# Learned estimates of DFT results for possibly hypothetical materials (not first-principles results)

formula; symmetry; theory; bulk resistivity at room temperature [micro-ohm cm]
SrBeSi; P63/mmc, hexagonal; ML-r²SCAN; 63
TiNiB4; P6/mmm, hexagonal; ML-PBEsol; 21
Ba3LaB24; P4/mmm, tetragonal; ML-PBEsol; 13
SrIn4; I4/mmm; ML-r²SCAN; 27
ScHf5N3; C2/m; ML-r²SCAN; 47
Co2MoGe; Fm-3m, cubic; ML-PBEsol; 58
KCu4Te2S; P4/mmm, tetragonal; ML-PBEsol+SOC; 63
WCrMnGa; F-43m, cubic; ML-PBEsol; 50
Ca2CoSi3; Fmmm, orthorhombic; ML-r²SCAN; 41
ZnGe2; Pnnm; ML-PBEsol+SOC; 22
Y2RuAl4Si2; I4/mmm, tetragonal; ML-r²SCAN; 34
Zr6ON2; P-31m, trigonal; ML-r²SCAN; 95
Ti2Co; I4/mmm, tetragonal; ML-r²SCAN; 16
HfCuGeAs; P4/nmm, tetragonal; ML-r²SCAN; 17
UFe5Si3; P4/mmm, tetragonal; ML-r²SCAN; 53
ordered Ba0.5Sr0.5Sb2; C2/m, monoclinic; ML-PBEsol; 80
KCdB4; P6/mmm, hexagonal; ML-r²SCAN; 12
NiAlSn; P63/mmc; ML-PBEsol+SOC; 9
YRu4B4; I41/acd, tetragonal; ML-r²SCAN; 165
Sc2Pd2Pb; P4/mbm, tetragonal; ML-r²SCAN; 28
RbKCl; R3m, rhombohedral; ML-PBEsol; 12
YHf5In6; C2/m, monoclinic; ML-r²SCAN; 27
Be2YO2; P-6m2, hexagonal; ML-r²SCAN; 31
ErNiAl4; Cmcm; ML-r²SCAN; 18
ZrC (zirconium monocarbide); Fm-3m, cubic; ML-PBEsol; 16
Dy2YMg4Sc2Ni; P-3m1, trigonal; ML-r²SCAN; 78
Ta4SnC2As; P2/m; ML-r²SCAN; 27
Cs2Th3Te6; C2/m, monoclinic; ML-PBEsol; 206
Rh3Ca2Se2; R-3m, rhombohedral; ML-PBEsol+SOC; 68
ScNiAuIn; F-43m; ML-r²SCAN; 23
LaY2MgC; P4/mmm; ML-r²SCAN; 87
CuCd2ZnS4; I-42m; ML-PBEsol+SOC; 46